At the ML-r2SCAN+rVV10 level, amorphous Sn₂₀.₈Ge₈.₉Ga₄.₄O₆₅.₉ (remark: a learned potential made the glass) shows a Young's modulus of 111 GPa.
According to ML-r2SCAN+rVV10, amorphous Ti77Al15Zr8 oxide (remark: a learned potential made the glass) has a Young's modulus of 131 GPa.
According to ML-r2SCAN+rVV10, amorphous Si–B–Al–Y–O–N (22.6 at.% Si, 6.6 at.% B, 4 at.% Al, 3.3 at.% Y, 58.4 at.% O and 5.1 at.% N) (remark: a learned potential made the glass) has a Young's modulus of 73 GPa.
According to ML-r2SCAN+rVV10, amorphous Sn73In18Ga9 oxide (remark: a learned potential made the glass) has a Young's modulus of 126 GPa.
According to ML-r2SCAN+rVV10, amorphous In₂₁.₁B₈.₂Ga₅.₁Sn₄.₇O₆₀.₉ (remark: a learned potential made the glass) has a Young's modulus of 103 GPa.
According to ML-r2SCAN+rVV10, amorphous Ti₁₇.₁Al₈.₁W₇.₁O₆₇.₇ (remark: a learned potential made the glass) has a Young's modulus of 92 GPa.
At the ML-r2SCAN+rVV10 level, amorphous Te79Nb15Zn6 oxide (remark: a learned potential made the glass) shows a Young's modulus of 50.3 GPa.
At the ML-r2SCAN+rVV10 level, amorphous Hf₂₆.₇Ba₉.₉O₆₃.₄ (remark: a learned potential made the glass) shows a Young's modulus of 96 GPa.
According to ML-r2SCAN+rVV10, amorphous Ca62Al33Hf5 oxide (remark: a learned potential made the glass) has a Young's modulus of 87 GPa.
According to ML-r2SCAN, HfY glass (atomic ratio Hf:Y = 58:42) (remark: a learned potential made the glass; the modulus is about 15% above a fully relaxed glass's) has a Young's modulus of 57 GPa.
According to ML-r2SCAN+rVV10, amorphous Hf–Y–Zr–O–N (21.2 at.% Hf, 8.9 at.% Y, 7.1 at.% Zr, 49 at.% O and 13.8 at.% N) (remark: a learned potential made the glass) has a Young's modulus of 142 GPa.
At the ML-r2SCAN+rVV10 level, amorphous Ti₁₉.₃Hf₁₄O₆₆.₇ (remark: a learned potential made the glass) shows a Young's modulus of 134 GPa.
According to ML-r2SCAN+rVV10, amorphous Bi₂₂.₃Pb₁₃Ta₅.₃O₅₉.₅ (remark: a learned potential made the glass) has a Young's modulus of 36.8 GPa.
At the ML-r2SCAN level, MoLuSiB glass (atomic ratio Mo:Lu:Si:B = 72:12:5:11) (remark: a learned potential made the glass; the modulus is about 15% above a fully relaxed glass's) shows a Young's modulus of 150 GPa.
According to ML-r2SCAN, FeYB glass (atomic ratio Fe:Y:B = 69:19:12) (remark: a learned potential made the glass; the modulus is about 15% above a fully relaxed glass's) has a Young's modulus of 95 GPa.
According to ML-r2SCAN, WCoZrSi glass (atomic ratio W:Co:Zr:Si = 75:11:8:6) (remark: a learned potential made the glass; the modulus is about 15% above a fully relaxed glass's) has a Young's modulus of 197 GPa.